Machine-learning estimates for possibly hypothetical materials

formula & functional & mass density (ρ) [g/cm^3] \\
\hline
a-Si₀.₅₄Ti₀.₄₆O₁.₁₂₈N₀.₅₈₁ & an ML model of a learned potential & 3.32 \\
amorphous Ge19Sb6Te75 & an ML model of a learned potential & 5.51 \\
a-V₄₅Ge₃₄As₂₁ (at.%) & an ML model of a learned potential & 4.41 \\
a-(Al₂O₃)₀.₃₉(Ta₂O₅)₀.₃₇(La₂O₃)₀.₂₄ & an ML model of a learned potential & 6.00 \\
a-Se₇₁S₂₉ (at.%) & an ML model of a learned potential & 3.49 \\
amorphous Si78La22 oxide & an ML model of a learned potential & 3.13 \\
a-(SiO₂)₀.₇₇(MgO)₀.₂₃ & an ML model of a learned potential & 2.32 \\
a-Te₄₃Se₅₇ (at.%) & an ML model of a learned potential & 4.98 \\
a-(SiO₂)₀.₉₂₅(La₂O₃)₀.₀₇₅ & an ML model of a learned potential & 2.75 \\
a-Ge₆Sb₈Se₈₆ (at.%) & an ML model of a learned potential & 4.31 \\
amorphous Si62Y32Ti6 oxide & an ML model of a learned potential & 3.24 \\
a-Ga₁₀As₇Se₆₇S₁₆ (at.%) & an ML model of a learned potential & 3.92 \\
a-(SiO₂)₀.₇(TiO₂)₀.₃ & an ML model of a learned potential & 2.53 \\
a-(Y₂O₃)₀.₂₈₄(SiO₂)₀.₅₀₇(Al₂O₃)₀.₂₀₉ & an ML model of a learned potential & 3.66 \\
a-Ge₂₅Sb₆Se₃₅S₃₄ (at.%) & an ML model of a learned potential & 3.41 \\
amorphous As86Al14 oxynitride with 40% N & an ML model of a learned potential & 3.94 \\
a-Ge₃₃Si₈Te₅₅S₄ (at.%) & an ML model of a learned potential & 4.94 \\
a-Ge₈As₂₄Sb₂₃Te₁₄Se₃₁ (at.%) & an ML model of a learned potential & 5.06 \\
a-Y₆Sb₂₀Se₇₄ (at.%) & an ML model of a learned potential & 4.89 \\
a-Ge₁₉As₂₅Te₅₆ (at.%) & an ML model of a learned potential & 5.20 \\
a-(SiO₂)₀.₉(MgO)₀.₁ & an ML model of a learned potential & 2.23 \\
amorphous Ge26Se74 & an ML model of a learned potential & 3.88 \\
a-Ga₁₇As₁₂Te₇₁ (at.%) & an ML model of a learned potential & 5.41 \\
a-(MgO)₀.₄₄₃(Al₂O₃)₀.₁₉₈(SiO₂)₀.₃₅₉ & an ML model of a learned potential & 2.70 \\
a-Ti₀.₅₃Ta₀.₄₇O₁.₆₈₁N₀.₃₆₉ & an ML model of a learned potential & 5.81 \\
amorphous As57Sr43 oxide & an ML model of a learned potential & 4.12 \\
a-(Al₂O₃)₀.₂₆₇(Y₂O₃)₀.₂₁₅(SiO₂)₀.₄(TiO₂)₀.₁₁₉ & an ML model of a learned potential & 3.51 \\
a-Ga₁₂Si₁₃Sb₁₉Se₅₆ (at.%) & an ML model of a learned potential & 4.43 \\
amorphous Al65Ge35 oxide & an ML model of a learned potential & 3.29 \\
a-(MgO)₀.₅₅₅(SiO₂)₀.₂₅₁(SrO)₀.₁₄₇(Ta₂O₅)₀.₀₄₇ & an ML model of a learned potential & 3.82 \\
a-Ge₂₅Sb₃₀Te₁₈Se₂₇ (at.%) & an ML model of a learned potential & 5.35 \\
a-(SiO₂)₀.₈₁₇(Y₂O₃)₀.₁₀₇(Ta₂O₅)₀.₀₇₇ & an ML model of a learned potential & 3.39 \\